Machine-learning estimates, not calculations

With estimated HSE06, we obtain for a Li interstitial beside C in place of one N atom in BN (F-43m) a binding energy with the Fermi level at the valence band's top of 0.19 eV.
With estimated HSE06, we obtain for a nearest-neighbor pair of tantalum on the boron site and lanthanum at a boron site in cubic BAs (F-43m) a Fermi-level-dependent binding energy at the valence band's top of 0.19 eV.